Approximate values: calculated results with some random noise added.

The approximate DFT-r2SCAN number for the unrelaxed interfacial separation energy per unit area of the interface between largely disordered Zr$_3$Ca and amorphous alumina, with 4.5 O/nm² at the interface (remark: a learned potential made the glass) is 4.14 J/m2.
In the case of gallium(II) sulfide/tin diselenide bilayer, the conduction band offset ΔE$_c$ (positive if lower in the bottom layer) from approximate r²SCAN+rVV10 with HSE06 band edges is 1.40 eV.
The approximate DFT-r2SCAN data give the solute–vacancy pair binding energy (negative = repulsive) for diffusion of Ru-site Co via Ru vacancies in hcp Ru as 0.11 eV.
Density functional theory with approximate HSE06+SOC puts the segregation energy with respect to a bulk site for As replacing Ge in layer 1 at an amorphous Ti$_{0.33}$(Si,Ge)0.67 contact to Si$_{0.5}$Ge$_{0.5}$ (sample 2, site 3, nearest neighbours: 1 Ti, 2 Ge, 1 Si) at about -1.02 eV.
Based on approximate r²SCAN+rVV10 with HSE06 band edges, the conduction band offset ΔE$_c$ (positive if lower in the substrate) for the sodium peroxide (10$\bar{1}$0)/lithium zinc nitride (110) interface is estimated at about 0.22 eV.
With exchange and correlation described by approximate PBE0, the binding energy for Ca$_{\mathrm{Zr}}^{0}$ + Ga$_{\mathrm{Zr}}^{0}$ ⇌ (Ca$_{\mathrm{Zr}}$-Ga$_{\mathrm{Zr}}$)$^{0}$ (positive means attraction) for a Ga$_{\mathrm{Zr}}$-Ca$_{\mathrm{Zr}}$ pair in monoclinic O$_2$Zr (P2$_1$/c) (remark: the host may rearrange around Ca_Zr–Ga_Zr(0); the host may rearrange around Ca_Zr(0)) is 1.37 eV.
Turning to the Hf$_3$Te$_2$(001)/magnesium oxide (100) interface (remark: this method failed a lab check: a barrier's change between two metals on one substrate), the approximate r²SCAN+rVV10 with HSE06 band edges Schottky barrier height for holes amounts to 2.08 eV.
Approximate DFT-r2SCAN | Si solute in Co at 700 K | free energy of solute segregation to grain boundaries | -0.2 eV
Evaluating the conduction band offset ΔE$_c$ (positive if lower in the bottom layer) for WTeSe/bismuth telluroiodide bilayer with approximate r²SCAN+rVV10 with HSE06 band edges gives about 0.84 eV.
Checked the approximate DFT-r2SCAN minimum segregation energy for Al solute in Ir at 550 K and got about -0.5 eV.
At the approximate r²SCAN+rVV10 with HSE06 band edges level, the valence band offset ΔE$_v$ (positive if lower in the substrate) for P41212 SiO2(101) on R-3 ZnPtF6(01-12) is about 0.5 eV.
For N diffusing interstitially in θ-Al$_2$O$_3$ (3- charge state), we find the approximate DFT-r2SCAN upper-bound migration barrier for 2D percolation within the (2 0 1) plane to be about 3.7 eV.
Density functional theory with approximate DFT-r2SCAN puts the upper bound on the 3D migration barrier for Hf migration by the interstitial mechanism in SiC (P63mc, 4H, charge 0) (remark: The lowest form's or the saddle's largest moves, in the smaller cell and then in HSE06, add up to over 0.8 Å, so HSE06's value is less sure) at about 2.37 eV.
Going by approximate DFT-HSE06, the binding energy for neutral defects (positive means attraction) for a H$_{\mathrm{i}}$-V$_{\mathrm{O}}$ pair in low quartz (O$_2$Si) should be 1.30 eV.
With the approximate DFT-r2SCAN functional, the grain boundary segregation energy per defect for a Σ7(123) grain boundary in Mo with S at interstitial site 2 works out to about -2.93 eV.
Entry for monolayer BiOI on Pd(111): approximate r²SCAN+rVV10 unrelaxed separation energy per unit area = about 0.52 J/m2.
